Crystal	Symmetry	Theory	Mean electron mass [electron masses]
Li$_2$Sr$_2$HfSe$_5$	R3	ML-DFT (r2SCAN)	0.7
CsLiBrCl	P4/nmm	ML-r2SCAN+rVV10	0.4
Ca$_2$ZnAsP	Cmc2$_1$	ML-DFT (r2SCAN)	0.4
Mg$_3$PN	Pnma	ML-DFT (r2SCAN)	0.4
ScZrSbO$_6$	P312	ML-r2SCAN+rVV10, without spin-orbit coupling, over all directions	0.8
Pb$_9$H$_{13}$N$_4$LaO$_9$	P$\bar{1}$	ML-r2SCAN+rVV10	0.7
HfSn$_2$S$_6$	P$\bar{3}$1m	ML-r2SCAN+rVV10	0.6
Cs2US4	I4/mmm	ML-r2SCAN+rVV10	4
Zn$_3$O$_5$F	P$\bar{1}$	ML-r2SCAN+U	1.8
BiZnTe$_2$F	P4mm	ML-DFT (r2SCAN)	0.20
Li$_2$Sb(SO$_4$)F$_3$	Cmce	ML-DFT (r2SCAN)	2.6
Fr$_2$ZnBr$_4$	P2$_1$/m	ML-r2SCAN+rVV10	0.3
K$_2$Mo$_3$Sb$_4$O$_{20}$	C2/c	ML-DFT (r2SCAN)	2.4
Y$_2$NiAlO$_6$	P2$_1$/c	ML-r2SCAN+U	3
K$_2$LiYCl$_6$	Fm$\bar{3}$m	ML-r2SCAN+rVV10	1.9
C$_{11}$H$_{11}$BrN$_2$O$_2$	P2$_1$	ML-r2SCAN+rVV10	7
Fr$_2$SnTe$_3$S$_{12}$	P$\bar{4}$m2	ML-DFT (r2SCAN)	0.6
FrBr$_2$F	P4/mmm	ML-r2SCAN+rVV10	0.6
P$_8$H$_{16}$Cl$_2$N$_4$O$_2$	P2$_1$	ML-r2SCAN+rVV10	2.7
Na$_{18}$MgZn$_2$Se$_{12}$	P$\bar{4}$m2	ML-r2SCAN+rVV10	0.25
Na3Nd(BO3)2	P21/c	ML-DFT (r2SCAN)	0.6
PrBi$_5$O$_9$	Cm	ML-DFT (r2SCAN)	0.7
(H$_3$O)MgBr$_3$	Pnma	ML-r2SCAN+rVV10	0.3
Cs$_2$KSr$_9$Y$_2$As$_9$	Pmc2$_1$	ML-r2SCAN+rVV10	0.5